amorphous BiAsSbTe (atomic ratio Bi:As:Sb:Te = 14:20:53:13) by ML-r2SCAN+rVV10 (remark: a learned potential made the glass) → ρ 6.26 g/cm3
single-layer GaS contacted by Ag(110) by ML-r2SCAN+rVV10 with HSE06 band edges (remark: this method failed a lab check) → n-type Schottky barrier 0.39 eV
single-layer PbI2 contacted by VTe2 by ML-r2SCAN+rVV10 with HSE06 band edges (remark: this method failed a lab check) → n-type Schottky barrier 0.61 eV
solid solution of nitrogen in cobalt at a temperature of 700 K by ML-r2SCAN → grain-boundary segregation free energy ΔG_seg -0.61 eV
WO3(010) with a W(110) overlayer by ML-r2SCAN+rVV10 with HSE06 band edges → n-type Schottky barrier -0.15 eV
Pr2(HPO3)3·H2O [P21/c, no. 14], substitutional C on the O site by ML-HSE06 (remark: further charges may be stable; 4f levels left out) → (+1/0) donor level above the valence band 3.16 eV
FeHfO4 [P2/c, no. 13] by ML-r2SCAN+U → predicted bandgap energy 0.65 eV
C11H11ClO2S [P-1, no. 2] by ML-r2SCAN+rVV10 → electron band mass 6.3 m₀
Mg8Rh2Zn [C2/m, no. 12] by ML-r2SCAN → unscreened plasma frequency 4.86 eV
LaV2O4 [Cmcm], (010) surface by ML-r2SCAN → work function 2.77 eV
film of Cu3Sn(100) on PtAl(100) by ML-r2SCAN+rVV10 (remark: this method failed a lab check) → separation work 2.30 J m⁻²
Zr3Ga on top of a-ZrO2 by ML-r2SCAN (remark: a learned potential made the glass; this method failed a lab check) → effective work function (EWF) 3.70 eV
Bi9Gd2La3O24Zn3 [P-1, no. 2] by ML-r2SCAN → low-frequency dielectric constant 31.7
Sn3Te2 [P4mm] by ML-r2SCAN+rVV10 → formation energy -0.16 eV/atom
NaBe3(HAsO4)2(AsO4) [C2/c] by ML-HSE06, on the structure from r2SCANh → ε_∞ (HSE06) 2.61
(10-13)-oriented AuN2Ti3 surface [P63/mmc, no. 194] by ML-r2SCAN → work function 3.60 eV
Hf3O8Sn [P-4m2, no. 115] by an ML model of a calculation of effective masses (r2SCAN on HSE06's structure, without spin-orbit coupling) → average effective mass of holes 2.76 m₀
La10Ce7UBr8 [Pmmm] by ML-r2SCAN+rVV10 → shear modulus of elasticity 23.4 GPa
Nb6O51P12Ti2V2 [R3, no. 146] by ML-HSE06 → predicted bandgap energy 1.54 eV
C2H6N2O2 [P21/c] by ML-r2SCAN+rVV10 → m_h 4.8 m₀
HfO4Ti [C2, no. 5] by ML-r2SCAN → high-frequency dielectric constant ε_∞ (r2SCAN) 5.41
Ge4Ir4Pr3 [Immm, no. 71] by ML-r2SCAN → bulk resistivity at room temperature 70 μΩ-cm
(01-15)-oriented InPr2S9Sc2Sm surface [R3m, no. 160], from the bulk band edges by ML-HSE06 (remark: 4f levels left out) → IP 6.41 eV
film of hexagonal Si3N4(10-10) on Li3P(10-11) by ML-r2SCAN+rVV10 (remark: this method failed a lab check) → separation work 2.19 J m⁻²
amorphous Hf21.4Sc14.3O64.3 by ML-r2SCAN+rVV10 (remark: a learned potential made the glass) → formation energy per atom (E_form) -3.77 eV/atom
BaEr2Se4 [Pmmn, no. 59] by ML-r2SCAN+rVV10 → K_0 52 GPa
AlGaN2(10-10)/Ti2Cu3 interface by ML-r2SCAN → interface energy per unit area -0.33 J m⁻²
CrLiO3Rb [P-1, no. 2] by ML-r2SCAN+U → electron band mass 10.5 m₀
Fe3HfSc [Imma, no. 74] by ML-HSE06 → predicted bandgap energy 0.00 eV
(1-10)-oriented As3Br2ClMg2Zn4 surface [P1, no. 1] by ML-r2SCAN → specific surface energy 0.34 J m⁻²
rutile-structured GeO2(110) with a Pt(111) overlayer by ML-r2SCAN+rVV10 with HSE06 band edges → n-type Schottky barrier 0.97 eV
Al2Fe3Ga [Pmmm, no. 47] by ML-r2SCAN → unscreened plasma frequency 2.60 eV